Throughout this document, values are a machine-learned model's estimates of what the named functional would produce, not calculations or measurements. Some random noise has been added.

For the pair stabilization energy (energy saved by combining two neutral defects into a neutral complex) for the nearest-neighbour pair of Se occupying one N site and In occupying one Ga site in wurtzite GaN, the estimated HSE06 value is about 0.87 eV.
The estimated HSE06 result for the association energy (energy released on pairing, with all species neutral) of SiGe, ordered as zinc blende (the real alloy is random) containing the O-on-Ge substitution and the C interstitial as nearest neighbours is about 2.91 eV.
Estimated r2SCAN+rVV10 predicts the relaxed adhesion energy (work per area to split the interface, minimized over which surface keeps the impurity) for HfO2(001) (tetragonal zirconia structure) coated with Ta(110), with 1.2e15 atoms/cm² of Mg at the boundary (remark: this method failed a lab check: a work of adhesion's change between two substrates) to be 1.72 J/m2.
Evaluating the binding energy (energy released when two neutral defects form a neutral pair) for a single Na interstitial next to an interstitial Ag atom in Si with estimated HSE06 gives 0.77 eV.
Q: What is the estimated r2SCAN segregation energy (energy change on moving the dopant from inside the semiconductor to its most stable interface site) for Sb on a host lattice site at the plane of contact between Rh2Si (Co2Si type) and Si(111) (remark: an idealized interface)? A: -1.2 eV.
The estimated HSE06 number for the pair binding energy (energy of the isolated neutral defects minus that of the neutral pair) of Sb at a site normally held by Si and a single Cu interstitial on neighbouring sites in SiGe is 0.32 eV.
For a system consisting of a substitutional Al atom at the Ti2Cu3 (relaxed from COD 1525232)/Si(001) interface (remark: an idealized interface), the estimated r2SCAN segregation energy (best interface site versus semiconductor bulk, negative values favour pile-up) is about -1.4 eV.
In estimated r2SCAN, the relaxed separation work (lower of the values for leaving the impurity on the film or on the substrate) associated with a film of TiAl(101) on IrO2(100) (rutile structure) with 7.1 atoms/nm² of Cl at the interface (remark: not checked against measurements) is about 2.2 J/m2.
Our estimated r2SCAN estimate of the segregation energy (energy change on moving the dopant from inside the semiconductor to its most stable interface site) for one Cl atom in an interstitial position at the Si(001) face beneath a layer of ScPd2Ga (relaxed from COD 1523491) (remark: an idealized interface) is -2.6 eV.
Entry for the Rh2Ge/Si(001) interface with a single Ga atom replacing Si (remark: an idealized interface): estimated r2SCAN interfacial segregation energy = -0.9 eV.
[estimated r2SCAN] The best-site segregation energy for the Ir2Si (Co2Si type)/Si(111) heterointerface hosting an interstitial Ni atom (remark: an idealized interface) is about -1.66 eV.
Estimated r2SCAN predicts the segregation energy (negative when the best interface site is more stable than a site inside the semiconductor) for one Zn atom in an interstitial position at the plane of contact between La and SiGe(001) (remark: an idealized interface) to be about -2.33 eV.
Property: pairing energy (isolated neutral defects minus neutral pair, positive if bound); system: Pt on the Si sublattice with a single Hf atom replacing Si as its nearest neighbour in SiGe, ordered as zinc blende (the real alloy is random); estimated HSE06 value: about 0.7 eV.
With exchange and correlation described by estimated r2SCAN, the relaxed separation energy per unit area for an interface holding O impurities at 6.8e14 cm⁻² between Ba(110) and Co2Si-type Ni2Si(100) (remark: not checked against measurements) is 0.11 J/m².
Evaluating the total binding energy for a monovacancy with two In and two Sb substituted in its first shell in Si (remark: all defects neutral) with estimated HSE06 gives about 6.48 eV.
For a film of K(110) on PtSi(210) (MnP structure) with a sheet density of 1.0e15 O atoms per cm² at the interface (remark: not checked against measurements), the relaxed separation work (lower of the values for leaving the impurity on the film or on the substrate) expected from estimated r2SCAN is 2.62 J/m2.
Note that the estimated HSE06 interstitial-to-cluster binding energy for the P3V complex in germanium after capturing Li at an interstitial site (remark: all defects neutral) is 2.8 eV.
Within the estimated r2SCAN+rVV10 approximation, the relaxed separation energy per unit area for the Nb(110)/CaF2(111) (fluorite structure) boundary decorated with O impurities at 1.3e15 cm⁻² (remark: this method failed a lab check: a work of adhesion's change between two substrates) takes the value 0.3 J/m².
